Neural-network predictions for known or invented materials:

| Formula | Space group | Method | Bulk modulus B [GPa] |
|---|---|---|---|
| IrTi4Hf | C2/m, No. 12 | ML-DFT-r2SCAN | 143 |
| MnMo4Re3 | Im-3m, No. 229 | ML-DFT-r2SCAN | 281 |
| GaCo4N5 | I-4, No. 82 | ML-DFT-r2SCAN | 178 |
| IrCo2Sc | Fm-3m, No. 225 | ML-DFT-r2SCAN | 172 |
| MgSr2As2 | Ibam, No. 72 | ML-r2SCAN+rVV10 | 44.8 |
| In3Ag2Mg | P-1, No. 2 | ML-DFT-r2SCAN | 58 |
| PtZr6N4 | Cmcm | ML-DFT-r2SCAN | 216 |
| TiMnGeO5 | Pnnm, No. 58 | ML-r2SCAN+U | 126 |
| Sr3Si4Ge6Ru3Pt15 | I41/amd, No. 141 | ML-DFT-r2SCAN | 165 |
| ErCeAg | P-62m | ML-DFT-r2SCAN | 51.8 |
| Ni4Ta2Ca | I4/mmm, No. 139 | ML-DFT-r2SCAN | 145 |
| Mg3Ba3F11 | P1, No. 1 | ML-r2SCAN+U | 64 |